Estimates, from a fitted model

# ML-estimated lattice constant c [angstroms]
K4Si3HgSe9 (R3) | 11.4
AgH (P6_3mc) | 4.49
CdEu2Si2O7 (P-42_1m) | 6.2
Sn2AgLa (P4/nmm) | 9.8
Ga7C3N3 (P63mc) | 18.5
Zn0.97Cd0.03SiAs2 (I-42d) | 11.4
Sn3NbRbO9 (P-6c2) | 9.7
Hf1.6Mo0.4P (P-62m) | 4.87
Ga2NaBa4B8Br3O18 (P4_2nm) | 6.9
Ru8Sn9Tb26 (P4/mbm) | 6.5
Be4Zn5 (I4/mmm) | 9.5
CoRb4I6 (P4/mnc) | 11.2
ErRuAs (P63/mmc) | 5.7
Ti2Na2P2O (I4/mmm) | 14.6
Ag2MgF8 (I422) | 11.1
La0.26Y0.74 (R-3m) | 17.1
Sm0.85Pr0.15Co0.74Bi1.9 (P4/nmm) | 8.2
V2Ta2Si2 (P6_3/mmc) | 5.4
ReAlO (P4/nmm) | 6.7
YV2FeO8 (I41/amd) | 7.1
FeGeSe (P4/nmm) | 6.4
Y2ZnO4 (P42/ncm) | 14.4
GaV6H4 (P-3) | 3.78
Mn2LiC3Br (P4/mbm) | 7.0
VSiCr (P-62m) | 3.85
YAl0.07Ga1.93 (P6/mmm) | 4.35
CaSr2P2O8 (R-3m) | 16.5
BaZnNi2B2O6F2 (P-3) | 10.5
GaSrGeH (P3m1) | 4.44
PtCaSb (I4_1md) | 9.2
TmAlBaO3F2 (P-62c) | 9.9
Ti0.06K1.94Ni2GaS (I-42d) | 10.3